- Cd2ZnAs2 in I4_1/acd: ML-r²SCAN+rVV10 formation enthalpy -0.2 eV atom⁻¹